Compound; Space group; System; Theory; Result
potassium scandium fluoride (KScF₅); Pna2₁; temperature: 300; ML-DFT (r2SCAN); isotropic average of the lattice thermal conductivity tensor at 300 K without isotopic disorder (phonon Boltzmann equation, r2SCAN meta-GGA) 0.94 W/m-K
C₇H₈S; P2₁/c; temperature: 300; ML-DFT (r2SCAN); isotropic average of the lattice thermal conductivity tensor at 300 K without isotopic disorder (phonon Boltzmann equation, r2SCAN meta-GGA) 1.55 W/m-K
Al₁₂Zn₃Ga₂As₆Se₁₅; P-1; 300 K; ML-DFT (r2SCAN); lattice thermal conductivity without isotope scattering 7.5 W/m-K
RaB2O4; Pbcn; -; ML-DFT (r2SCAN); isotropic average of the lattice thermal conductivity tensor at 300 K without isotopic disorder (phonon Boltzmann equation, r2SCAN meta-GGA) 2.72 W/m-K
Y₁₆Ti₃Si₉S₄₈; R3c; -; ML-r²SCAN+rVV10; isotropic average of the lattice thermal conductivity tensor at 300 K without isotopic disorder (phonon Boltzmann equation, r2SCAN meta-GGA) 0.88 W/m-K
orthorhombic Ca₂Ge; -; 300 K; ML-DFT (r2SCAN); lattice thermal conductivity without isotope scattering 1.82 W/m-K
C₁₄H₁₈N₄O₂; P-1; -; ML-DFT (r2SCAN); isotropic average of the lattice thermal conductivity tensor at 300 K without isotopic disorder (phonon Boltzmann equation, r2SCAN meta-GGA) 1.97 W/m-K
AgLiB2Se4; P2221; -; ML-DFT (r2SCAN); isotropic average of the lattice thermal conductivity tensor at 300 K without isotopic disorder (phonon Boltzmann equation, r2SCAN meta-GGA) 1.35 W/m-K
K₄HfTh₂SnS₉; Cm; temperature: 300; ML-DFT (r2SCAN); isotropic average of the lattice thermal conductivity tensor at 300 K without isotopic disorder (phonon Boltzmann equation, r2SCAN meta-GGA) 1.00 W/m-K
Pr₄Mo₂P₆O₂₇; C2/m; 300 K; ML-r²SCAN+rVV10; lattice thermal conductivity without isotope scattering 1.56 W/m-K
K2PtH4; P4/mmm; at 300 K; ML-DFT (r2SCAN); lattice thermal conductivity without isotope scattering 2.50 W/m-K
ordered In₀.₂Al₀.₈As; P2₁; temperature: 300; ML-DFT (r2SCAN); isotropic average of the lattice thermal conductivity tensor at 300 K without isotopic disorder (phonon Boltzmann equation, r2SCAN meta-GGA) 24.4 W/m-K